ML-r2SCAN+rVV10 with HSE06 band edges gives GaTe (20-1) with a RuO₂ (101) overlayer (remark: this method failed a lab check) a Schottky barrier height for electrons of 1.3 eV. ML-r²SCAN gives an isolated Ir solute atom in gold (Au) a solution enthalpy referenced to the pure solute element of 1.3 eV. ML-r2SCAN+rVV10 with HSE06 band edges predicts that the Rh (100)/MoSi₂N₄ monolayer junction (remark: this method failed a lab check) has a Schottky barrier height for electrons of 0.4 eV. ML-r²SCAN predicts that rhombohedral Sc₆WN₈ [R3m] has a low-frequency dielectric constant of 45. ML-r²SCAN gives monoclinic Cs₂Ni(CN)₄ [C2/m] a predicted band gap of 2.9 eV. ML-r2SCAN+rVV10 gives amorphous 36.1Nb₂O₅-59.9GeO₂-4.1WO₃ (mol%) (remark: a learned potential made the glass) a material density of 3.9 g cm⁻³. ML-HSE06 gives a-Si₀.₅₇La₀.₃₄Ti₀.₀₉O₀.₉₃₄N₀.₅₉₇ (remark: a learned potential made the glass) a predicted band gap (tail states included) of 3.6 eV. ML-HSE06 predicts that the (100) surface of Ca(BF4)2 [C2/m] (from the bulk band edges) has an ionization energy of 11.4 eV.